Approximate values from a learned model for known or invented materials (not simulated directly)

crystal	space group	case	functional	surface energy [J/m²]
HfC	P63/mmc	(10-12) surface	ML-r2SCAN	2.61
Hf3Sc4GaCoPt5	P4/mmm	(102) facet	ML-r2SCAN	1.63
Li4Mg8ScIn3S16	P-6m2	(21-30) facet	ML-r²SCAN+rVV10	0.80
Ti3SbO	Pm-3m	(111) facet	ML-r²SCAN+rVV10	1.16